{"compound": "orthorhombic FrNbO2F2", "space_group": "No. 57", "method": "ML-r2SCANh", "electronic dielectric constant": 3.1}
{"compound": "Mg2Ge3O8", "space_group": "R-3m", "method": "ML-r2SCAN meta-GGA", "r2SCAN-calculated ε_inf": 3.3}
{"compound": "monoclinic CuInMo2O8", "space_group": "No. 15", "method": "ML-r2SCAN meta-GGA", "r2SCAN-calculated ε_inf": 10}
{"compound": "Mg7Zn7Ge3S19", "space_group": "C2", "method": "ML-HSE06 hybrid DFT", "electronic dielectric constant": 4.9}
{"compound": "monoclinic Tl2TiS3", "space_group": "No. 12", "method": "ML-r2SCAN and r2SCAN+rVV10", "electronic dielectric constant": 9}
{"compound": "cubic Sc6TiSn12Ge2S24", "space_group": "No. 225", "method": "ML-r2SCAN+U and HSE06", "electronic dielectric constant": 11}
{"compound": "trigonal Y3Ga5TiO14", "space_group": "No. 150", "method": "ML-r2SCAN meta-GGA", "electronic dielectric constant": 4.0}
{"compound": "orthorhombic Bi4Fe2O9", "space_group": "No. 65", "method": "ML-r2SCAN+U and HSE06", "electronic dielectric constant": 5.7}
{"compound": "triclinic Zr3PdW3O13", "space_group": "No. 2", "method": "ML-r2SCAN+U and HSE06", "electronic dielectric constant": 6.3}
{"compound": "AlPSe4", "space_group": "I-4", "method": "ML-HSE06 hybrid DFT", "electronic dielectric constant": 5.8}
{"compound": "orthorhombic BaCaPdF6", "space_group": "No. 62", "method": "ML-HSE06 hybrid DFT", "electronic dielectric constant": 2.4}
{"compound": "orthorhombic K2PdS2", "space_group": "No. 71", "method": "ML-r2SCAN meta-GGA", "r2SCAN-calculated ε_inf": 5.2}
{"compound": "monoclinic Sr2LaPaO6", "space_group": "No. 14", "method": "ML-r2SCAN and HSE06", "electronic dielectric constant": 3.7}
{"compound": "tetragonal BiYV2O8", "space_group": "No. 119", "method": "ML-HSE06 hybrid DFT", "electronic dielectric constant": 4.4}
{"compound": "Lu2MnZnGe23O52", "space_group": "C2/m", "method": "ML-HSE06 hybrid DFT", "electronic dielectric constant": 4.0}
{"compound": "hexagonal MgSb2O2S2", "space_group": "No. 186", "method": "ML-r2SCAN meta-GGA", "electronic dielectric constant": 7.1}